At the ML-DFT (r2SCAN) level, the Sr7Zr(BO3)6 (0001) surface (R-3, No. 148) (from the bulk band edges) shows an electron affinity of 0.64 eV. At the ML-hybrid DFT (HSE06) level, the Pt2CdGeTeS3 (11-1) surface (Cm, No. 8) (from the bulk band edges) shows an electron affinity of 4.50 eV. At the ML-hybrid DFT (HSE06) level, the YLi3P2S8 (110) surface (C2/c, No. 15) (from the bulk band edges) shows an electron affinity of 3.52 eV. At the ML-hybrid DFT (HSE06) level, the Cu2CdGeSe2S2 (001) surface (C2, No. 5) (from the bulk band edges) shows an electron affinity of 4.30 eV.